Estimates for ideal, clean interfaces

Compound & Method & Work per unit area to separate the interface into two free surfaces [J/m²] \\
\hline
P63/mmc CaIn2P2(0001) on Immm Sr2PdO3(001) & estimated r2SCAN+rVV10 & 0.9 \\
bcc Li (110)/cubic Ni₃Ge (111) interface & estimated r2SCAN+rVV10 & 2.2 \\
cubic PdCu₃ (111)/tetragonal CuMnAs (001) interface & estimated r2SCAN+rVV10 & 3.3 \\
cubic AlAs (110)/tetragonal SnF₄ (001) interface & estimated r2SCAN+rVV10 & 0.9 \\